Task: estimate the ML-DFT (r2SCAN) result for LaPdCuNi [R3m].
Answer: ρλ product along the least favorable axis 22.2 ×10⁻¹⁶ Ω m²

Q: What does ML-DFT (r2SCAN) give for MgIr [C2/m, no. 12]?
A: The mean atomic volume is 16.0 Å3/atom.

Q: What does ML-DFT (r2SCAN) give for YAg3OCl4 [P4/nmm, no. 129]?
A: The ionic part of the relative permittivity is 8.2.

Q: What does ML-DFT (r2SCAN) give for Pt8Ga2Si [C2, no. 5]?
A: The elastic constant C13 is 172 GPa.

Task: estimate the ML-DFT (r2SCAN) result for La2ScPt4Fe3 [P-4m2].
Answer: bulk resistivity × electron mean free path 20.5 ×10⁻¹⁶ Ω m²

Task: estimate the ML-r2SCAN+rVV10 result for hexagonal sodium arsenide (0001) with a cation-ordered rock-salt lithium orthoniobate (100) overlayer.
Answer: interface dipole potential 0.43 eV

Q: What does ML-DFT (r2SCAN) give for Y2SnS4 [Pnma]?
A: The hole polaron binding energy is 70 meV.

Q: What does ML-DFT (r2SCAN) give for Cu2Ag3Pt4 [C2/m, no. 12]?
A: The Θ_D is 254 K.

Q: What does ML-DFT (r2SCAN) give for Cu2HfSeS2 [C2/m, no. 12]?
A: The E_coh with spin-orbit coupling is 4.65 eV atom⁻¹.

Q: What does ML-r2SCAN shifted to the HSE06 gap give for BaLaZnNbO6 [P1]?
A: The ν_d is 31.2.

Q: What does ML-r2SCAN+U give for Ba3La5Nd9Mn12V2O42 [P21/c, no. 14]?
A: The mean atomic volume is 13.1 Å3/atom.

Q: What does ML-DFT (r2SCAN) give for N14WIn [P4/mmm, no. 123]?
A: The C_abs/V of a small sphere in water (700–1350 nm) is 6.00 μm²/μm³.

Q: What does ML-DFT (r2SCAN) give for a (221) slab of Ba3LaPdRu3O11 [Pm-3m, no. 221]?
A: The isotropic part of the surface stress tensor (positive for tension) is 0.39 N/m.

Task: estimate the ML-DFT (r2SCAN) result for HgSiTeO6 [P-31c].
Answer: E_coh with spin-orbit coupling 4.19 eV atom⁻¹

Q: What does ML-r2SCAN+rVV10 shifted to the HSE06 gap give for Y2HfS5 [Cmcm]?
A: The absorption threshold for vertical transitions at α = 10 μm⁻¹ is 3.54 eV.

Q: What does ML-DFT (r2SCAN) give for a neutral vacant sodium site in NaAuGa [Pnma, no. 62]?
A: The total magnetic moment change ΔM upon vacancy formation is 0.001 Bohr magnetons.